Predictions of a model fitted to DFT (not first-principles results)

When hexagonal Pt2Tl (No. 189) is calculated with ML-r2SCAN, the DOS(EF) is 0.50 per eV per atom. We ran ML-r2SCAN on rhombohedral Nd3Th4N7 (No. 146) and found that its DOS(EF) is 0.30 per eV per atom.